# Neural-network predictions for possibly hypothetical materials (not first-principles results)

At the ML-r2SCAN level, MoNb3Pt2 (P3m1) shows an ε1 at 633 nm of -1.9.
At the ML-r2SCAN level, the barium lead rhodium oxide BaPb3Rh4O12 (Im-3) shows an ε1 at 633 nm of 10.2.